Estimated by a model fitted to DFT

ML-r2SCAN+rVV10 predicts that P63/mcm Ti5Si3(10-10) on Pnma Na2S5(011) (remark: this method failed a lab check: work of separation) has a W<sub>sep</sub> of 3.6 J/m2. ML-r2SCAN+rVV10 predicts that the Ibam Ti<sub>6</sub>Ge<sub>5</sub>(010)/Pm-3m ScPt(110) interface has a W<sub>sep</sub> of 2.6 J/m2. ML-r2SCAN+rVV10 gives the P6<sub>3</sub>/mmc Be(0001)/I-42m Ag<sub>2</sub>BaGeS<sub>4</sub>(001) interface (remark: this method failed a lab check: work of separation) a W<sub>sep</sub> of 0.7 J/m2. ML-r2SCAN+rVV10 predicts that Pm-3m TmTl(110) on I4/mmm Ba4As2O(101) (remark: this method failed a lab check: work of separation) has a W<sub>sep</sub> of 1.1 J/m2.